The numbers that follow are not calculations or measurements: all are machine-learned estimates of what the specified method would give. Some random noise has been added.

What does ML-estimated HSE06 give for the binding energy (positive if they attract) (between neutral defects) of the S_i–P_Sb complex in gallium antimonide? 0.6 eV.
With ML-estimated HSE06, the binding energy Eb (neutral defects, energy cost of separating the pair) for lanthanum-site antimony paired with a vanadium interstitial defect in hexagonal lanthanum oxide is 2.08 eV.
The ML-estimated HSE06 binding energy (positive if they attract) (between neutral defects) for Be on Ga's site next to S on Sb's site in zinc-blende GaSb (F-43m) is about 1.3 eV.
With exchange and correlation described by ML-estimated HSE06, the neutral-pair binding energy (positive when the pair is more stable than its separate neutral parts) for the titanium adatom next to an extra boron atom on the monolayer in monolayer MoS$_{2}$ is 3.6 eV.
Question: For Cr_Zn–Ta_Ga in indium gallium zinc oxide (InGaZnO4) (No. 10, ordered alloy), what is the binding energy (positive if they attract) (between neutral defects) in ML-estimated HSE06? Answer: -0.76 eV.
Going by ML-estimated HSE06, the binding energy of the complex (neutral pair from neutral constituents, > 0 is attractive) for Ge on Al's site next to P on O's site in rhombohedral LaAlO3 (R-3c) should be 4.2 eV.
The ML-estimated HSE06 functional places the complex binding energy (neutral defects, energy released on pairing) for a vacancy of Si next to P on Zr's site in ZrSiO4 (I41/amd) at 7.0 eV.
Note on C on Sn's site next to Cl on O's site in rutile SnO2 (P42/mnm): complex binding energy for neutral defects (isolated defects minus complex) with ML-estimated HSE06 is about 2.92 eV.
Property: pairing energy (energy released on pairing) for neutral defects; system: a sulfur–palladium defect pair (S_O–Pd_Si) in hafnon (HfSiO4); ML-estimated HSE06 value: 2.7 eV.
Question: For Sn_Si-Fe_i in alpha-quartz silica (P3_221), what is the binding energy (positive if they attract) (between neutral defects) in ML-estimated HSE06? Answer: about 1.4 eV.
Checked the ML-estimated HSE06 binding energy (positive if they attract) (between neutral defects) for the Sb_O-V_O associate in cubic In2O3 and got 2.6 eV.
